Properties predicted by machine learning for known or invented materials (not first-principles results):

When zinc gallium rhodium oxide (Zn2Ga3RhO8) (R-3m) is calculated with ML-HSE, the electronic permittivity is 4.05.
When a MoRh3/AlSb(110) stack is calculated with ML-r²SCAN with HSE06 band edges (remark: this method failed a lab check), the electron barrier is 0.99 eV.
When K2CaGeS4 (I-4) is calculated with ML-r²SCAN, the estimated band gap is 3.34 eV.
When the SiGe (Ge fraction 0.875)/Al0.25Ga0.75As0.875P0.125 interface on Si(001) is calculated with ML-HSE06 + spin-orbit coupling (remark: this method failed a lab check), the electron barrier from the first layer into the second is 0.10 eV.
When the (10-1) surface of ZrSnSiO6 (P21/c) is calculated with an ML model of the study of adsorption in HSE06 (starting from r²SCAN's structures), the adsorption energy of OH by HSE06 is 1.38 eV.
When C on O's site in MgMoO4 (P2/c) is calculated with ML-r²SCAN with HSE06 band edges (remark: further charges may be stable), the transition level above valence band (+1/0) is 3.03 eV.
When non-crystalline SnAsTeS (atomic ratio Sn:As:Te:S = 32:20:5:43) is calculated with ML-r²SCAN (remark: a learned potential made the glass), the static dielectric constant is 24.4.
When intermetallic MgRhCuAl (F-43m) is calculated with ML-r²SCAN, the estimated band gap is 0.00 eV.
We ran ML-HSE on a F dopant on an O site in lanthanum indium oxide (La3InO6) (Cmc2_1) (remark: further charges may be stable) and found that its transition level above valence band (+1/0) is 3.90 eV.
When the Ag3AsS3(11-20)/Si(100) interface, coincidence cell 2 is calculated with ML-r²SCAN+rVV10 (remark: this method failed a lab check), the work of separation is 1.47 J/m².
We ran ML-r²SCAN on a-FeWZrSi (atomic ratio Fe:W:Zr:Si = 56:23:10:11) (remark: a learned potential made the glass) and found that its density is 10.30 g/cm³.
When copper tantalum telluride (Cu3TaTe4) (P1) is calculated with ML-r²SCAN+rVV10, the estimated band gap is 0.95 eV.
We ran an ML model of a dielectric-dependent hybrid + spin-orbit coupling on the BaSnO3/LaGaO3 interface on LaAlO3(001) (remark: this method failed a lab check) and found that its hole barrier from the first layer into the second is -0.48 eV.
When a Na2Sr(SO4)2(10-14) slab (R-3m) is calculated with ML-r²SCAN, the surface energy is 0.39 J/m².
When the InSe monolayer/Pt(111) interface is calculated with ML-r²SCAN+rVV10 with HSE06 band edges (remark: this method failed a lab check), the electron barrier is 0.65 eV.
We ran ML-r²SCAN+rVV10 on lead indium telluride (Pb3InTe4) (Fm-3m) and found that its estimated band gap is 0.00 eV.